Estimates, from a fitted model

Columns: ML-estimated energy gap [eV]; ML-estimated thermal conductivity [W/(cm K)]; ML-estimated static dielectric constant; ML-estimated formation energy [eV/atom]
Co4Gd8O21Sr5: 2.5 0.0180 20 -3.08
Al2HgTe4: 1.8 0.0118 12 -0.50
K0.521Sr0.998Ce0.001P1.48O4: 6.7 0.0182 7.4 -2.92
K1.96Rb0.04PdCl4: 1.9 0.0132 5.1 -1.64
KNa2S3Sb: 2.6 0.0093 9 -1.05
RbNbS2O7: 3.8 0.0162 13 -1.98
Sb2Te2.68S0.32 (R-3m, No. 166): 0.35 0.0100 200 -0.13
B2N4Na8Te: 2.4 0.0227 9 -0.68
CuNi2O4Zn: 2.0 0.057 13 -1.27
Ga4H2PS3: 2.9 0.0397 9 -0.60
Ca3O9Ta2: 4.5 0.0229 26 -3.26
AlGd4S9Sb: 2.3 0.0076 19 -1.81
Sn0.824Ge0.206Te: 0.32 0.0121 120 -0.30
F20KMg3Zr3: 8.9 0.0259 5.6 -3.90
Ga2PbS6Si: 2.8 0.0091 18 -0.82
FeGa2.9Al0.1: 0.41 0.0344 37 -0.21